Estimated by a model fitted to DFT

With estimated HSE06, we obtain for Si on C's site next to a vacancy of C in 4H-SiC (space group P63mc) a binding energy (positive means attraction) for neutral pair from neutral constituents of 1.21 eV.

With ML-predicted HSE06, we obtain for the W_Si–Si_i center in Si (elemental silicon) a binding energy (positive means attraction) for (W_Si-Si_i)^{0} from W_Si^{0} + Si_i^{0} of 2.48 eV.